Machine-learning estimates for possibly hypothetical materials (not calculations):

Calculations on B2CaGe3N6 (P212121) with ML-r2SCAN meta-GGA (remark: without LO-TO splitting) yield a highest phonon wavenumber at q = 0 (without LO–TO splitting) of 1535 1/cm.
With ML-r2SCAN meta-GGA, we obtain for AgF6Os (R-3) (remark: without LO-TO splitting) a highest phonon wavenumber at q = 0 (without LO–TO splitting) of 656 1/cm.
With ML-r²SCAN+rVV10, we obtain for C14H15ClN2 (P21) (remark: without LO-TO splitting) a highest phonon wavenumber at q = 0 (without LO–TO splitting) of 3233 1/cm.
With ML-r²SCAN+rVV10, we obtain for ClH3Ni2O3 (P21/m) (remark: without LO-TO splitting) a highest phonon wavenumber at q = 0 (without LO–TO splitting) of 3775 1/cm.
Calculations on IrLi7O6 (R3) with ML-r²SCAN+U (remark: without LO-TO splitting) yield a highest phonon wavenumber at q = 0 (without LO–TO splitting) of 711 1/cm.
Calculations on Ba3CaSi2 (Pmc21) with ML-r2SCAN meta-GGA (remark: without LO-TO splitting) yield a highest phonon wavenumber at q = 0 (without LO–TO splitting) of 225 1/cm.
Calculations on Ba3GaS4I (Pnma) with ML-r²SCAN+rVV10 (remark: without LO-TO splitting) yield a highest phonon wavenumber at q = 0 (without LO–TO splitting) of 394 1/cm.
Calculations on CsN (I41md) with ML-r2SCAN meta-GGA (remark: without LO-TO splitting) yield a highest phonon wavenumber at q = 0 (without LO–TO splitting) of 1409 1/cm.
Calculations on AgS3SrY (C2/m) with ML-HSE06 hybrid DFT (remark: without LO-TO splitting) yield a highest phonon wavenumber at q = 0 (without LO–TO splitting) of 301 1/cm.
Calculations on Cu2In2O5 (Pna21) with ML-r2SCAN meta-GGA (remark: without LO-TO splitting) yield a highest phonon wavenumber at q = 0 (without LO–TO splitting) of 637 1/cm.
Calculations on I4PtTl2 (P4/mmm) with ML-r²SCAN+rVV10 (remark: without LO-TO splitting) yield a highest phonon wavenumber at q = 0 (without LO–TO splitting) of 173 1/cm.
Calculations on HfLa4O10Si (C2/c) with ML-HSE06 hybrid DFT (remark: without LO-TO splitting) yield a highest phonon wavenumber at q = 0 (without LO–TO splitting) of 933 1/cm.
With ML-r2SCAN meta-GGA, we obtain for NbO6PSr (P-31c) (remark: without LO-TO splitting) a highest phonon wavenumber at q = 0 (without LO–TO splitting) of 881 1/cm.
With ML-r2SCAN meta-GGA, we obtain for Cd2O8Ti3 (P63mc) (remark: without LO-TO splitting) a highest phonon wavenumber at q = 0 (without LO–TO splitting) of 728 1/cm.
With ML-r2SCAN meta-GGA, we obtain for CuO6PThZn (P1) (remark: without LO-TO splitting) a highest phonon wavenumber at q = 0 (without LO–TO splitting) of 1039 1/cm.
With ML-r2SCAN meta-GGA, we obtain for inverse spinel nickel gallium oxide (Imma) (remark: without LO-TO splitting) a highest phonon wavenumber at q = 0 (without LO–TO splitting) of 733 1/cm.
With ML-r2SCAN meta-GGA, we obtain for CuO5SrY2 (P63/mmc) (remark: without LO-TO splitting) a highest phonon wavenumber at q = 0 (without LO–TO splitting) of 677 1/cm.
Calculations on Ge2Mg6S2Te9Zn3 (Cc) with ML-HSEsol (remark: without LO-TO splitting) yield a highest phonon wavenumber at q = 0 (without LO–TO splitting) of 337 1/cm.
With ML-r²SCAN+U, we obtain for Cs4KLiFe2F12 (R-3m) (remark: without LO-TO splitting) a highest phonon wavenumber at q = 0 (without LO–TO splitting) of 558 1/cm.
Calculations on Pd4SiSn (Pnma) with ML-r2SCAN meta-GGA (remark: without LO-TO splitting) yield a highest phonon wavenumber at q = 0 (without LO–TO splitting) of 364 1/cm.
Calculations on AuHfPd (P4/nmm) with ML-r2SCAN meta-GGA (remark: without LO-TO splitting) yield a highest phonon wavenumber at q = 0 (without LO–TO splitting) of 186 1/cm.
Calculations on C13H16Cl3NO7 (P-1) with ML-r2SCAN meta-GGA (remark: without LO-TO splitting) yield a highest phonon wavenumber at q = 0 (without LO–TO splitting) of 3349 1/cm.
With ML-r2SCAN meta-GGA, we obtain for CuO3Ta (C2/m) (remark: without LO-TO splitting) a highest phonon wavenumber at q = 0 (without LO–TO splitting) of 932 1/cm.
Calculations on MoSe4Sr5 (I4/mmm) with ML-r²SCAN+rVV10 (remark: without LO-TO splitting) yield a highest phonon wavenumber at q = 0 (without LO–TO splitting) of 205 1/cm.